# Estimates from a network trained on simulations for materials that may not exist

[ML-r2SCAN+rVV10] film of molybdenum disilicide (101) on gadolinium aluminate (001) (remark: this method failed a lab check): interfacial work of separation = 1.60 J m-2
[ML-r2SCAN] solid solution of selenium in copper at a temperature of 500 K: segregation free energy at grain boundaries (ΔF_seg) = -0.83 eV